Values estimated by a neural network for known or invented materials (not calculations):

When tetragonal Ba₂PbO₄(001) grown on tetragonal ZrO₂(100), fit 3 is calculated with ML-r2SCAN+rVV10 with HSE06 band edges, the valence band offset of Ba₂PbO₄ with respect to ZrO₂ is 0.00 eV.